Predictions of a model fitted to DFT for known or invented materials:

We ran ML-r2SCAN+rVV10 on the (001) surface of RbIn3Sb2Te2 (Cmm2) and found that its γ_surf is 0.4 J/m².

When the (101) face of Cu₂BeIn₂S₅ (C222) is calculated with ML-r2SCAN, the IP is 5.3 eV.

When the AlAs₁₋ₓPₓ (x = 0.4375)/InP heterojunction (substrate: GaAs(001)) is calculated with ML-HSE06 + spin-orbit coupling (remark: this method failed a lab check), the barrier height for electrons going from AlAs₀.₅₆₂₅P₀.₄₃₇₅ to InP is -0.1 eV.

When La2SBr2 (R-3m) is calculated with ML-r2SCAN, the predicted bandgap is 0.0 eV.

We ran ML-r2SCAN on ErCuSnSe₃ (Cmcm) and found that its hole effective mass mh* is 0.8 mₑ.

We ran an ML model of a learned potential on glassy Si–Ta–Al–O–N (31.2 at.% Si, 3.3 at.% Ta, 2.6 at.% Al, 39.6 at.% O and 23.3 at.% N) and found that its mass density is 3.2 g/cc.

When P in Al at 550 K is calculated with ML-r2SCAN, the free energy change per solute atom on segregation from the bulk to grain boundaries is -0.6 eV.

We ran ML-r2SCAN on the Co_Fe + Fe_Co antisite pair in inverse Heusler Fe₂CoGe (charge: 0) and found that its formation energy of a close antisite pair is -0.1 eV.

When Ba0.5Sr0.5HfO3/KNbO3 on LaAlO3(001) is calculated with an ML model of a dielectric-dependent hybrid + spin-orbit coupling (remark: this method failed a lab check), the barrier height for holes going from Ba₀.₅Sr₀.₅HfO₃ to KNbO₃ is -0.1 eV.

When BaBiAlSe₄ (P2₁/m) is calculated with ML-r2SCAN+rVV10, the hole effective mass mh* is 0.9 mₑ.

When LaMnC2 (Cc) is calculated with ML-r2SCAN (remark: without LO-TO splitting), the highest Γ-point phonon frequency is 1229 cm⁻¹.

When a-SiO₂ covered by Zr₃Ga is calculated with ML-r2SCAN (remark: a learned potential made the glass; this method failed a lab check), the Φm,eff is 3.8 eV.

We ran ML-r2SCAN on the (010) face of Sr₅Ge₂N₆ (P2₁2₁2₁) and found that its IP is 2.4 eV.

We ran ML-r2SCAN+rVV10 with HSE06 band edges on monolayer HfS2 on Sb(01-12) (remark: this method failed a lab check) and found that its n-type barrier height is 0.3 eV.

We ran ML-r2SCAN on NiAg₂Pd₃Pt₂ (Cmmm) and found that its predicted bandgap is 0.0 eV.

When monolayer α-In₂Se₃ (octahedral In down) contacted by NiSi₂(110) is calculated with ML-r2SCAN+rVV10, the work of separation without relaxation is 0.7 J/m².

We ran ML-r2SCAN on Gd3Lu2Ru5S10O30 (Cm) (at 300 K) and found that its isotopically pure lattice thermal conductivity is 2.6 W/mK.

When an In(110)/OsSb₂(010) junction is calculated with ML-r2SCAN+rVV10 (remark: this method failed a lab check), the work of separation per unit area is 1.3 J/m².

We ran ML-r2SCAN on LiMg2VNi2 (I41/amd) and found that its Drude plasma frequency is 2.7 eV.

When 4H SiC(11-20) on F-43m BAs(110) is calculated with ML-r2SCAN+rVV10 with HSE06 band edges, the barrier height for holes going from SiC to BAs is -1.4 eV.

When ZrOs on top of β-Ga₂O₃(010) is calculated with ML-r2SCAN, the interfacial energy σ is -0.5 J/m².

When CaNiO₂ (I4₁/a) is calculated with ML-HSE06, the formation energy per atom is -2.1 eV/atom.

We ran ML-r2SCAN+rVV10 on glassy Si–Ti–La–B–O (12.1 at.% Si, 9.3 at.% Ti, 7.9 at.% La, 6.4 at.% B and 64.3 at.% O) (remark: a learned potential made the glass) and found that its Young modulus is 73 GPa.

We ran ML-PBEsol on the (110) face of Zr₃Cu₂SiAs (Fd3̄m) and found that its γ_surf is 1.8 J/m².

When Ti3Ni3Sb4 (Cm) (temperature: 300) is calculated with ML-r2SCAN, the r2SCAN-BTE orientationally averaged lattice thermal conductivity at room temperature in the isotopically pure limit is 5 W/mK.

We ran ML-r2SCAN on the (112) surface of BeSbAs (P41212) and found that its γ_surf is 0.6 J/m².

When NaTl₂InCl₆ (Fm3̄m) is calculated with ML-r2SCAN+rVV10, the hole effective mass mh* is 1.7 mₑ.

When glassy NaS (atomic ratio Na:S = 27:73) is calculated with ML-r2SCAN with HSE06's shift (remark: a learned potential made the glass; this method failed a lab check), the predicted Tauc gap is 2.5 eV.

When Ir at infinite dilution in Zr (P6/mmm) is calculated with ML-r2SCAN, the solution energy E_sol (elemental solute reference) is -0.8 eV.

When the (100) surface of ScAs (Fm-3m) is calculated with ML-r2SCAN+rVV10, the γ_surf is 0.9 J/m².

When a neutral Re monovacancy in ReB₂ (P6/mmm) (μ_Re at the Re-rich limit) is calculated with ML-r2SCAN, the energy of formation is 0.6 eV.

When Ba₄Sb₂O(001) with a TbMg(100) overlayer is calculated with ML-r2SCAN+rVV10 with HSE06 band edges (remark: this method failed a lab check; 4f levels left out), the n-type barrier height is -0.2 eV.